Properties predicted by machine learning for real and hypothetical materials (not calculations)

Calculations on Sc4RuCu in P4/mmm with ML-DFT (r2SCAN) yield a bulk modulus B0 of 80 GPa.
With ML-r2SCAN with HSE06 band edges, we obtain for a film of Co on Si (110) (remark: this method failed a lab check) a barrier height ΦBn of 0.6 eV.
Calculations on selenium dissolved at low concentration in β-W with ML-DFT (r2SCAN) yield a solution energy referenced to the solute's elemental chemical potential of 2.7 eV.
Calculations on C₁₃H₁₅Cl₄NO₄ in P2₁ with ML-r2SCAN+rVV10 yield an electron band mass of 9 mₑ.
With ML-DFT (r2SCAN), we obtain for Pd₁₂CoBeY₂Ca₂ in Amm2 a bulk modulus B0 of 123 GPa.
With ML-HSE06+SOC, we obtain for In0.3125Ga0.6875As/In0.4375Al0.5Ga0.0625As0.6875P0.3125 on GaAs(110) (remark: this method failed a lab check) a conduction-band offset (In₀.₄₃₇₅Al₀.₅Ga₀.₀₆₂₅As₀.₆₈₇₅P₀.₃₁₂₅ minus In₀.₃₁₂₅Ga₀.₆₈₇₅As) of 0.4 eV.
With ML-r2SCAN+rVV10 with HSE06 band edges, we obtain for the 4H SiC (112̄0)/hexagonal BN (0001) interface a valence-band offset (SiC minus BN) of 0.6 eV.
With ML-r2SCAN+U, we obtain for BaVP₂O₈ (0 1 0) in P1̄ a valence band maximum below the vacuum level of 6.5 eV.
Calculations on Hf and Pb on each other's sites in HfPbO4 in P21 (charge: 0) with ML-DFT (r2SCAN) yield a formation energy of a close antisite pair of 0.0 eV.
Calculations on a substitutional N impurity at the O site in Al₁₄Mg₃O₂₄ in Cm with ML-hybrid DFT (HSE06) (remark: further charges may be stable) yield a charge-state transition level (+1/0) referenced to the VBM of 0.6 eV.
Calculations on GaYMg₂ (1 1 0) in Fm3̄m with ML-DFT (r2SCAN) yield an E_vac − EF of 3.6 eV.
With ML-DFT (r2SCAN), we obtain for Zr3Al5 in Cmcm an estimated VBM–CBM gap of 0.0 eV.
Calculations on CoCaOTe in P6₃mc (T = 300 K) with ML-DFT (r2SCAN) yield an isotopically pure κph of 5 W/(m·K).
Calculations on LaBiOS2 in C2/m with ML-r2SCAN+rVV10 yield an effective hole mass of 1.0 mₑ.
With ML-r2SCAN+rVV10, we obtain for the Ga (010)–Ta₂C (0001) interface (remark: this method failed a lab check) an ideal work of separation of 3.7 J m⁻².
With ML-DFT (r2SCAN), we obtain for Ti2RhC in P63/mmc an intrinsic resistivity at 300 K of 31 μΩ-cm.
Calculations on a TiN (100)/CaO₂ (001) junction with ML-r2SCAN+rVV10 (remark: this method failed a lab check) yield an ideal work of separation of 3.4 J m⁻².
Calculations on TaYO₄ (0 1 0) in P2/c with an ML model of the study of adsorption in HSE06 (starting from r2SCAN's structures) yield an OH adsorption energy (HSE06) of 2.2 eV.
With ML-DFT (r2SCAN), we obtain for Zn₄Yb₈Ba₅O₂₁ in I4/m a ΔEf of -3.0 eV/atom.
With ML-r2SCAN+rVV10 with HSE06 band edges, we obtain for the SrGeO₃ (111̄)/Ge (100) interface a valence-band offset (SrGeO₃ minus Ge) of -4.4 eV.
Calculations on ScInRh₂ (0 1 1) in Pnma with ML-DFT (r2SCAN) yield an E_vac − EF of 3.8 eV.
With ML-r2SCAN+rVV10, we obtain for monolayer phosphorene on Os(0001) an energy per unit area to separate the interface into unrelaxed slabs of 3.7 J m⁻².
With ML-DFT (r2SCAN), we obtain for amorphous SiO2/HfO2 with an oxide layer of 50% Li and 50% Nd (remark: a learned potential made the glass; this method failed a lab check; the HfO2 is largely crystalline) a threshold voltage shift of -0.73 V.
With ML-DFT (r2SCAN), we obtain for MgNaF₃ in I422 an estimated VBM–CBM gap of 7.5 eV.
Calculations on LuBa₂₆O₂₆N in Fmm2 with ML-DFT (r2SCAN) yield an effective hole mass of 2.5 mₑ.
With ML-r2SCAN+rVV10 with HSE06 band edges, we obtain for monolayer PtSe2 on Ag(110) (remark: this method failed a lab check) a barrier height ΦBn of 0.7 eV.
Calculations on HgScInS4 in P2/c with ML-hybrid DFT (HSE06) yield an estimated VBM–CBM gap of 2.0 eV.
Calculations on GaSb/In₀.₁₈₇₅Al₀.₆₈₇₅Ga₀.₁₂₅As₀.₁₂₅Sb₀.₈₇₅, pseudomorphic on In₀.₆₈₇₅Al₀.₃₁₂₅As(001) with ML-HSE06+SOC (remark: this method failed a lab check) yield a valence-band offset (GaSb minus In₀.₁₈₇₅Al₀.₆₈₇₅Ga₀.₁₂₅As₀.₁₂₅Sb₀.₈₇₅) of 0.3 eV.
Calculations on amorphous Si88Sr8Y4 oxide with ML-DFT (r2SCAN) (remark: a learned potential made the glass) yield an estimated energy gap including band tails of 4.6 eV.
Calculations on F on O's site in SeO2 in P42/mbc with ML-DD-RSH-CAM (remark: further charges may be stable) yield a charge-state transition level (+1/0) referenced to the VBM of 3.4 eV.
Calculations on MnCdO₃ in R3̄ (T = 300 K) with ML-r2SCAN+U yield an isotopically pure κph of 9 W/(m·K).
With ML-DFT (r2SCAN), we obtain for ZrSrO₃ (112̄0) in R3c (from the bulk band edges) a valence band maximum below the vacuum level of 6.6 eV.